Surrogate-model predictions for real and hypothetical materials (not calculations).

According to ML-r2SCAN, orthorhombic Ca₄Ni₃Zn (Pmm2) has a plasma frequency ω_p of 3.4 eV. At the ML-r2SCAN level, monoclinic Na₉Sb₁₅Os₂Au₄ (Pm) shows a plasma frequency ω_p of 1.9 eV. At the ML-r2SCAN level, hexagonal La₂Au₃Al₆ (P6̄2m) shows a plasma frequency ω_p of 3.5 eV. According to ML-r2SCAN, orthorhombic ScCu₆Si (Amm2) has a plasma frequency ω_p of 4.6 eV. At the ML-r2SCAN+rVV10, from the Fermi surface level, orthorhombic TeSi₂Sc (Pmmn) shows a mean intraband plasma frequency of 4.1 eV. According to ML-r2SCAN, tetragonal Fe₄Ni₁₅Zn (P4/mmm) has a plasma frequency ω_p of 5.5 eV. At the ML-r2SCAN level, Hf5Cu4Si (P4/mmm) shows a plasma frequency ω_p of 3.4 eV. According to ML-r2SCAN, orthorhombic Ca₂La (Cmcm) has a plasma frequency ω_p of 1.8 eV. At the ML-r2SCAN level, tetragonal YCo₂Al₂ (P4/nmm) shows a plasma frequency ω_p of 2.9 eV. According to ML-r2SCAN, monoclinic Y₄PtPS₂ (P2/m) has a plasma frequency ω_p of 2.9 eV. According to ML-r2SCAN, hexagonal LaYRh₄Sb₂ (P6̄m2) has a plasma frequency ω_p of 3.9 eV. According to ML-r2SCAN, cubic Ti₆PtSb (Pm3̄) has a plasma frequency ω_p of 2.3 eV. According to ML-r2SCAN, orthorhombic Ta₆Mn₁₅Al₅Au₄ (Amm2) has a plasma frequency ω_p of 1.6 eV. According to ML-r2SCAN, orthorhombic Y₁₀AlTlIn₃Fe₃ (Cmce) has a plasma frequency ω_p of 1.8 eV. At the ML-r2SCAN level, cubic PaCu₂In (Fm3̄m) shows a plasma frequency ω_p of 4.2 eV. At the ML-r2SCAN level, hexagonal TaNb₂Au (P6₃/mmc) shows a plasma frequency ω_p of 4.4 eV.